Estimated by a model fitted to DFT

polar orthorhombic HfO2, nearest-neighbor pair of the O vacancy and Fe substituting for Hf by ML-predicted HSE06 => binding energy (positive if they attract) (Fe_Hf(-2) + v_O(-2) → Fe_Hf–v_O(-4)) 0.32 eV
h-BN in P63/mmc, K_B substitutional defect next to the As-on-B substitution by ML-HSE06 => binding energy (positive if they attract) (Fermi level at mid-gap) 3.03 eV
wurtzite GaN, Al_Ga-Ta_Ga complex by estimated HSE06 => binding energy (positive if they attract) (Al_Ga(0) + Ta_Ga(+1) → Al_Ga–Ta_Ga(+1)) 0.03 eV
Hf0.5Zr0.5O2 in hafnia's polar orthorhombic form, with Hf and Zr in alternate (001) planes, nearest-neighbour pair of a single Zn atom replacing Zr and the Fe-on-Zr substitution by ML-HSE06 => binding energy (positive if they attract) (Fermi level at the conduction band's bottom) -0.81 eV
alpha-quartz SiO2 in P3221, nearest-neighbour pair of an interstitial H atom and the O vacancy by surrogate HSE06 => complex binding energy, v_O(0) + H_i(-1) → v_O–H_i(-1) 0.18 eV
zinc-blende GaAs, complex of Cu replacing a Ga atom and Y in place of one Ga atom by ML-HSE06 => binding energy (positive if they attract) (Fermi level at the conduction band's bottom) 0.08 eV
θ-Al2O3 in C2/m, Cl_O-Cu_i pair by ML-HSE06 => binding energy when E_F lies at the conduction band's bottom 0.86 eV
ZB InP, extra N atom between lattice sites and an interstitial H atom on neighbouring sites by ML-predicted HSE06 => Fermi-level-dependent binding energy at the conduction band's bottom 1.84 eV